| Formula | Symmetry | System | Functional | Remark | Result |
|---|---|---|---|---|---|
| monoclinic MgWO3F2(10-1) surface | P2_1/m | from the bulk band edges | ML-r2SCAN meta-GGA | - | valence band maximum below the vacuum level 8.92 eV |
| Al0.0625Ga0.9375As0.4375P0.5625–Ge0.28125Si0.71875 heterointerface (substrate: GaAs(110)) | - | - | ML-HSE06 with spin–orbit coupling | this method failed a lab check | electron barrier from Al0.0625Ga0.9375As0.4375P0.5625 into Si0.71875Ge0.28125 -0.46 eV |
| V2O5(001) covered by CoGe2(110) | - | - | ML-r2SCAN+rVV10 with HSE06 band edges | this method failed a lab check | electron barrier height 0.31 eV |
| monoclinic KLaSiS4 | C2/c | - | ML-HSE06 hybrid DFT | - | electronic dielectric constant 4.23 |
| β-Ga1.75In0.25O3–β-Ga1.5In0.5O3 heterointerface (substrate: β-Al0.5Ga1.5O3(010)) | - | - | an ML model of a dielectric-dependent hybrid with spin–orbit coupling | this method failed a lab check | electron barrier from β-In0.25Ga1.75O3 into β-In0.5Ga1.5O3 -0.29 eV |
| a-Si0.6Be0.4O1.6/ML MoS2 interface | - | - | ML-r2SCAN with hybrid band edges | a learned potential made the glass; this method failed a lab check | electron barrier height 3.18 eV |
| MgGdZn3BS7 | P63mc | (10-11) surface | ML-r2SCAN meta-GGA | - | surface energy 0.62 J m-2 |
| orthorhombic Mo2TeI2 | Cmcm | - | ML-r2SCAN meta-GGA | - | electron effective mass m* 1.09 m0 |
| orthorhombic BaSr2MgO4 | Fmm2 | for T = 300 K | ML-r2SCAN meta-GGA | - | isotopically pure lattice thermal conductivity 3.19 W/mK |
| SnF4 | I4/mmm | - | ML-r2SCAN+rVV10 | - | mh* 4.2 m0 |
| cubic YSc3O6 | Ia-3 | substitutional N on the O site (NO) | ML-HSE06 hybrid DFT | further charges may be stable | acceptor ionization energy (0/1−) 2.17 eV |
| tetragonal K2RaTa2O7 | I4/mmm | for T = 300 K | ML-r2SCAN meta-GGA | - | isotopically pure lattice thermal conductivity 5.0 W/mK |
| MgRh2O4(111) on CuInSe2(103) | - | - | ML-r2SCAN+rVV10 with HSE06 band edges | - | hole barrier from MgRh2O4 into CuInSe2 -1.04 eV |
| trigonal Mg15Ta3Ti2Si6B(0001) surface | P3 | - | ML-r2SCAN meta-GGA | - | surface energy 0.76 J m-2 |
| monoclinic CsVO2(SeO3) | P2_1 | - | ML-r2SCAN meta-GGA | - | ion-clamped dielectric constant (r²SCAN) 3.08 |
| amorphous Cu90Au8P2 | - | - | ML-r2SCAN meta-GGA | a learned potential made the glass | material density 9.74 g cm⁻³ |
| hexagonal SrRu2O6(11-21) surface | P6_3/mcm | - | ML-r2SCAN meta-GGA | - | valence band maximum below the vacuum level 5.52 eV |
| amorphous Co67Ni25B8 | - | - | ML-r2SCAN meta-GGA | a learned potential made the glass | energy of formation from the elements 0.09 eV atom⁻¹ |
| ScMn2 | Cmcm | - | ML-r2SCAN meta-GGA | - | shear modulus G 55 GPa |
| amorphous SiO2/HfO2 stack with an oxide layer whose cations are 75% carbon and 25% samarium | - | - | ML-r2SCAN meta-GGA | a learned potential made the glass; this method failed a lab check; the HfO2 is largely crystalline | threshold voltage shift ΔVth -0.551 V |
| rhombohedral H2MgRuO4 | R3 | - | ML-HSE06 hybrid DFT | - | estimated energy band gap 1.93 eV |
| Cs2ZrCl6(110) on TiO2(110) (P4_2/mnm) | - | - | ML-r2SCAN+rVV10 with HSE06 band edges | - | hole barrier from Cs2ZrCl6 into TiO2 -0.27 eV |
| rhombohedral Zn3ScGaS6 | R3m | - | ML-TASK | - | estimated energy band gap 2.06 eV |
| crystalline Si3Tc on amorphous Al2O3 with 7 O/nm² between them | - | - | ML-r2SCAN meta-GGA | a learned potential made the glass; this method failed a lab check | metal gate effective work function 4.25 eV |